Estimates, from a fitted model

For each compound: ML-estimated bulk modulus [GPa]; ML-estimated volume per atom [Å^3]; ML-estimated coefficient of thermal conductivity [W/(m K)]
NbP0.97V0.03O = 210, 13.24, 6.0
Al$_4$P = 78, 18.84, 25.0
orthorhombic GdGa$_2$O (space group Cmcm) = 90, 16.89, 14.3
Ca2ReH11 = 38, 9.28, 2.72
Pr$_4$Ca$_3$O$_{10}$ = 120, 14.92, 2.06
Al$_{0.7}$Fe$_{0.3}$S$_2$H = 33, 17.95, 2.30
VTaCr$_2$O$_8$ = 130, 11.36, 4.55
BN$_{0.03}$As$_{0.97}$ = 140, 13.57, 339
Re$_{0.09}$Mo$_{0.91}$B$_2$ = 300, 8.77, 48.7
Ta3Hg3BS12 = 38, 22.4, 0.74
La$_{0.12}$Ce$_{0.88}$Al$_3$ = 77, 21.1, 11.4
K$_2$SBr$_6$ = 16, 30.6, 0.71
Lu$_2$Ir$_2$S$_7$ = 110, 18.57, 5.8
VHf$_3$Fe$_8$ = 180, 13.76, 12.3
MnSi$_2$ = 150, 12.21, 10.3
Sr$_4$CaO$_5$ = 100, 16.33, 4.81
AlInTi$_2$ = 100, 17.67, 28.5
Ni(LuS$_2$)$_2$ = 74, 20.0, 1.85
ZrMn$_{1.6}$Fe$_{2.4}$Sb$_2$ = 90, 16.41, 5.0
Bi3S4Br = 33, 25.6, 0.70
YbZn$_2$Bi$_2$ = 46, 27.3, 1.92
CaCu$_3$Hf$_4$O$_{12}$ = 200, 11.16, 2.73
Y$_2$Si$_4$N$_6$Ge = 130, 12.83, 5.9
Te3Ga = 25, 31.7, 1.12
CrB$_5$BrO$_{11}$ = 46, 13.06, 5.2
Cs$_2$Ge$_3$Br$_{12}$O$_{18}$ = 18, 21.2, 1.29
Al1.95Cr0.05Cu3Si6O18 = 100, 12.10, 4.65
Ti(NiO$_2$)$_2$ = 180, 10.27, 6.1
Nd$_2$NiS$_4$ = 77, 20.4, 1.42
Ba$_{0.97}$Eu$_{0.03}$ = 9, 62.4, 7.8
Cs$_4$KNaS$_3$ = 18, 36.2, 0.53
PbBi$_2$Fe$_4$ = 60, 18.77, 4.81